Formula & Space group & Functional & Ideal PCE at 0.5 μm absorber thickness (direct transitions only) [%] \\
\hline
ScCsGe2Cl8 & P-1 & ML-r2SCAN+rVV10 shifted to the HSE06 gap & 0.0 \\
Zn2SrK2O4 & C2/m & ML-r2SCAN shifted to the HSE06 gap & 1.0 \\
Sc3CeNa9TeO3F19 & P-1 & ML-r2SCAN shifted to the HSE06 gap & 0.2 \\
MgZnZr2O6 & Pbca & ML-r2SCAN shifted to the HSE06 gap & 0.1 \\
C7H6YClO2 & P2_1/c & ML-r2SCAN+rVV10 shifted to the HSE06 gap & 0.1 \\
Ag12Ba4Rb6S13 & Im-3 & ML-r2SCAN+rVV10 shifted to the HSE06 gap & 17.6 \\
Mo4BiNa5O16 & C2/c & ML-r2SCAN shifted to the HSE06 gap with spin–orbit coupling & 0.0 \\
GaKSi2O6 & P2_1/c & ML-r2SCAN shifted to the HSE06 gap & 0.0 \\
CaAg2Se2O6 & C2/m & ML-r2SCAN shifted to the HSE06 gap & 0.2 \\
Li4CaCuO6 & C2 & ML-r2SCAN shifted to the HSE06 gap & 25.9 \\
MgPSe2Te & C2/m & ML-r2SCAN+rVV10 shifted to the HSE06 gap & 9.9 \\
Fe2Zn4O7 & P2/m & ML-r2SCAN+U shifted to the HSE06 gap & 2.9 \\